1. Mg4Rh5Si (P4/mmm): ML-r2SCAN meta-GGA interband part of Im ε(ω) at a photon energy of 1.5 eV 15.8
2. Ni3TeAl2 (P4/mmm): ML-r2SCAN meta-GGA interband part of Im ε(ω) at a photon energy of 1.5 eV 15.1
3. Ga3Zn4 (R-3): ML-r2SCAN meta-GGA interband part of Im ε(ω) at a photon energy of 1.5 eV 38.9
4. Pt3Al5Si (C2/c): ML-r2SCAN meta-GGA interband part of Im ε(ω) at a photon energy of 1.5 eV 8.2
5. CaScPd10 (Pmmm): ML-r2SCAN meta-GGA interband part of Im ε(ω) at a photon energy of 1.5 eV 27.5
6. In2NiGe3 (Fmmm): ML-r2SCAN meta-GGA interband part of Im ε(ω) at a photon energy of 1.5 eV 39.2
7. Y6In3LuS2 (R3m): ML-r2SCAN meta-GGA interband part of Im ε(ω) at a photon energy of 1.5 eV 20.5
8. Zr2VPd (P42/mmc): ML-r2SCAN meta-GGA interband part of Im ε(ω) at a photon energy of 1.5 eV 39.6
9. Ru6ZnP4 (P-6m2): ML-r2SCAN meta-GGA interband part of Im ε(ω) at a photon energy of 1.5 eV 27.0
10. CaPtZn4 (Pmma): ML-r2SCAN meta-GGA interband part of Im ε(ω) at a photon energy of 1.5 eV 22.3
11. Sc2ZnRh3Sn4 (P-4m2): ML-r2SCAN meta-GGA interband part of Im ε(ω) at a photon energy of 1.5 eV 16.9
12. Ca2Pd3Sn2 (C2/m): ML-r2SCAN meta-GGA interband part of Im ε(ω) at a photon energy of 1.5 eV 19.0
13. CaZr5Sc3SnIr2 (R-3m): ML-r2SCAN meta-GGA interband part of Im ε(ω) at a photon energy of 1.5 eV 24.4
14. YbFe2P2 (I4/mmm): ML-r2SCAN meta-GGA interband part of Im ε(ω) at a photon energy of 1.5 eV 21.6
15. Sc2Ga3Co5Cu3Ni5 (F-43m): ML-r2SCAN meta-GGA interband part of Im ε(ω) at a photon energy of 1.5 eV 28.3
16. CaAl2Ga (C2): ML-r2SCAN meta-GGA interband part of Im ε(ω) at a photon energy of 1.5 eV 30.9
17. Sc4Ga6Sn2Ir3 (R-3m): ML-r2SCAN meta-GGA interband part of Im ε(ω) at a photon energy of 1.5 eV 22.4
18. Sc13NiGe6Sb3As2 (P-4m2): ML-r2SCAN meta-GGA interband part of Im ε(ω) at a photon energy of 1.5 eV 19.2
19. Zr2FAl (P4/mmm): ML-r2SCAN meta-GGA interband part of Im ε(ω) at a photon energy of 1.5 eV 23.1
20. CaLa2Ni6 (P-3m1): ML-r2SCAN meta-GGA interband part of Im ε(ω) at a photon energy of 1.5 eV 26.4
21. Er9Lu6Zn6Ga4 (I4/mmm): ML-r²SCAN+rVV10 interband part of Im ε(ω) at a photon energy of 1.5 eV 28.4
22. Ti2YCoRh2Ga2 (P-4m2): ML-r2SCAN meta-GGA interband part of Im ε(ω) at a photon energy of 1.5 eV 22.8
23. HfTaSi (P63/mmc): ML-r2SCAN meta-GGA interband part of Im ε(ω) at a photon energy of 1.5 eV 25.0
24. V3Ru2 (P4/mmm): ML-r2SCAN meta-GGA interband part of Im ε(ω) at a photon energy of 1.5 eV 32.5
25. Mg3Si3Ag10Ge3Pd10 (P4/mmm): ML-r2SCAN meta-GGA interband part of Im ε(ω) at a photon energy of 1.5 eV 19.0
26. CrTiSe2 (I4mm): ML-r²SCAN+rVV10 interband part of Im ε(ω) at a photon energy of 1.5 eV 11.0
27. Ca3La2Ag3 (P63/mcm): ML-r2SCAN meta-GGA interband part of Im ε(ω) at a photon energy of 1.5 eV 18.8
28. MgAu2V (P63/mmc): ML-r2SCAN meta-GGA interband part of Im ε(ω) at a photon energy of 1.5 eV 26.5
29. Pr3AsP2 (I4/mmm): ML-r²SCAN+rVV10 interband part of Im ε(ω) at a photon energy of 1.5 eV 10.4
30. Hf12TiIn2Ni3S3 (C2): ML-r2SCAN meta-GGA interband part of Im ε(ω) at a photon energy of 1.5 eV 25.2
31. La9Mg12In2Cu4Pt3 (C2/m): ML-r2SCAN meta-GGA interband part of Im ε(ω) at a photon energy of 1.5 eV 26.7
32. Ho2Rh3Ga (P-3m1): ML-r2SCAN meta-GGA interband part of Im ε(ω) at a photon energy of 1.5 eV 22.3